Estimated by a model fitted to DFT

Formula, Functional, Remark, W_sep [J m-2]
bcc Cr(110) on an orthorhombic BaZnF₄(010) substrate, ML-r2SCAN+rVV10, this method failed a lab check: work of separation, 0.8
Pbam Ru5Si3(010) on I4/mmm NbGa3(001), ML-r2SCAN+rVV10, -, 3.8
Be(0001)/TaN(101̄0) (tungsten carbide type) interface, ML-r2SCAN+rVV10, "this method has passed no lab check, and failed one on pairs that react", 1.9
WC-type MoP(101̄0) on a tetragonal Pt₃Ge(112) substrate, ML-r2SCAN+rVV10, -, 3
NiAl(110)/Ta-terminated ε-Fe2N-structured Ta₂N(101̄1) interface, ML-r2SCAN+rVV10, "this method has passed no lab check, and failed one on pairs that react", 4
fcc Rh(100) on a CsCl-type ThTe(110) substrate, ML-r2SCAN+rVV10, -, 4
orthorhombic Sr₂Sn(100) on a perovskite YScO₃(110) substrate, ML-r2SCAN+rVV10, -, 1.6
zinc-blende AlSb(110) on a cubic BaSe(100) substrate, ML-r2SCAN+rVV10, -, 0.4
P42/mnm MoO2(100) on P-31m Li2ZrF6(10-10), ML-r2SCAN+rVV10, this method failed a lab check: work of separation, 0.4
Fd-3m LaNi2(110) on P-3m1 Ni2In3(01-11), ML-r2SCAN+rVV10, -, 2.3
tetragonal LaCuOS(102) on an α-Mg₃Sb₂(0001) substrate, ML-r2SCAN+rVV10, -, 1
cubic Sc₃InN(100) on a hexagonal MoTe₂(0001) substrate, ML-r2SCAN+rVV10, this method failed a lab check: work of separation, 1
CsCl-type ThTe(110) on a cubic InSb(110) substrate, ML-r2SCAN+rVV10, this method failed a lab check: work of separation, 1.1
P-AuBr(001) on a tetragonal BaTiO₃(110) substrate, ML-r2SCAN+rVV10, -, 0.3
tetragonal Nb₅Si₃(100) on a half-Heusler NdPdBi(110) substrate, ML-r2SCAN+rVV10, this method failed a lab check: work of separation, 2.4
Ibam SiS2(010) on I-42d ZnCN2(100), ML-r2SCAN+rVV10, -, 0.2